monoclinic Br1 F2 In1 (C2/m) was studied in ML-r²SCAN, where its incompressibility equals 19 GPa.
One lanthanum and one iridium atom with their lattice sites swapped in rhombohedral Ir1 La6 O12 (R-3) (charge: 0) was studied in ML-r²SCAN, where its formation energy of a close antisite pair equals 2.5 eV.
monoclinic O11 Sn1 Sr1 V2 W1 (P21/c) was studied in ML-r²SCAN, where its electron effective mass m* equals 4 mₑ.
Fm-3m TaC(100) on Fm-3m MgO(100), fit 2 was studied in ML-r2SCAN+rVV10 with HSE06 band edges (remark: this method failed a lab check), where its ΦBn equals 3.1 eV.
Bi in Cu at 850 K was studied in ML-r²SCAN, where its grain boundary segregation free energy equals -1.0 eV.
Within ML-r²SCAN, rhombohedral Ag1 S2 Tl1 (R-3m) is found to have a mean linear CTE at 300 K of 24 ppm/K.
Within ML-r²SCAN, the orthorhombic Co1 Ge2 Sm1 (111) surface (Cmcm) is found to have a γ_surf of 1.3 J/m2.
Within ML-r2SCAN+rVV10, tetragonal Rb2HgO2(001) on tetragonal SnO2(110) (remark: this method failed a lab check) is found to have an ideal work of separation of 0.5 J/m2.
orthorhombic Ag1 O6 V1 W1 (Pna21) was studied in ML-r²SCAN, where its r2SCAN electronic dielectric constant equals 6.6.
Within ML-r2SCAN+rVV10 with HSE06 band edges, a film of half-Heusler YPtSb(110) on orthorhombic PdF4(010) is found to have a valence-band offset (YPtSb minus PdF4) of 2.4 eV.
cubic Bi1 Cs2 Rb1 Te3 (P213) was studied in ML-r2SCAN+rVV10, where its electron effective mass m* equals 2.7 mₑ.
a-Al9Ge4S87 was studied in ML-r2SCAN+D3 (remark: a learned potential made the glass), where its formation energy equals -0.2 eV atom⁻¹.
trigonal ordered Cu2NiTe2.25Se0.75 (P3m1) was studied in ML-r²SCAN, where its incompressibility equals 67 GPa.
the cubic Cu1 Sr1 (100) surface (Pm-3m) was studied in ML-r2SCAN+rVV10, where its WF equals 3.3 eV.
Sc6Ni12Pt4Si7 (F-43m) was studied in ML-r²SCAN, where its estimated E_gap equals 0.0 eV.
Within ML-r2SCAN with HSE06 band edges, Rh2Sn/ZnS(001) (remark: this method failed a lab check) is found to have a ΦBn of 1.6 eV.
α-Pt2Si(101)/orthorhombic BaCl2(001) was studied in ML-r2SCAN+rVV10 with HSE06 band edges (remark: this method failed a lab check), where its ΦBn equals 3.1 eV.
a-Ta0.79Y0.14Zr0.07O2.325 was studied in ML-r2SCAN with HSE06's shift (remark: a learned potential made the glass; this method failed a lab check), where its estimated Tauc gap energy ET equals 4.7 eV.
A bismuth interstitial in rhombohedral Bi1 In1 Te3 (R3m) (in the growth limit that most favours this defect) was studied in ML-r2SCAN+rVV10 with HSE06 band edges (remark: further charges may be stable), where its E_form (EF at midgap) equals 1.2 eV.
Within ML-r²SCAN, tetragonal Ac2 Al1 N1 O3 (I4mm) is found to have an estimated E_gap of 1.7 eV.
Within ML-r2SCAN+rVV10 with HSE06 band edges, an arsenic interstitial in monoclinic As1 Te2 (P21/c) (remark: further charges may be stable) is found to have an E(0/+) - E_VBM of 0.6 eV.
Within ML-HSE, a vacant fluorine site in rhombohedral F6 Ge1 Sr1 (R-3m) (remark: further charges may be stable) is found to have an E(0/+) - E_VBM of 5.5 eV.
Within ML-r²SCAN, a-Zr0.65Hf0.18Ti0.17O2 (remark: a learned potential made the glass) is found to have a static dielectric constant of 24.
Within ML-r2SCAN+rVV10, the (10-1) surface of SiH3I (P21/c) is found to have a γ_surf of 0.1 J/m2.
A substitutional manganese impurity at the indium site in orthorhombic In2 P4 Sr3 (Pnnm) was studied in ML-HSE (remark: further charges may be stable), where its E(0/+) - E_VBM equals 0.0 eV.
the cubic Ge1 O4 Sr2 (100) surface (Fd-3m) was studied in ML-r²SCAN, where its ionisation energy equals 5.3 eV.
Within ML-r²SCAN, Ni6CdSn (Fm-3m) is found to have an estimated E_gap of 0.0 eV.
tetragonal Ga5 Sc2 Zn1 (P4/mmm) was studied in ML-r²SCAN, where its formation energy equals -0.5 eV atom⁻¹.
a film of rhombohedral Bi2Te3(0001) on monoclinic La2Si2O7(011) was studied in ML-r2SCAN+rVV10 with HSE06 band edges, where its valence-band offset (Bi2Te3 minus La2Si2O7) equals 0.7 eV.
the tetragonal Ga2 Ni3 V1 (101) surface (P4/mmm) was studied in ML-RPBE, where its RPBE ΔE_ads(*N) equals -1.2 eV.
GdCo2BPtN (R-3) was studied in ML-GGA-PBEsol, where its electrical resistivity at 300 K equals 45 μΩ-cm.
Co7Fe78P8Sn7 metallic glass was studied in ML-r²SCAN (remark: a learned potential made the glass), where its formation energy equals 0.0 eV atom⁻¹.